PdAu2 (I4/mmm) by ML-r²SCAN -> Drude plasma frequency 6.94 eV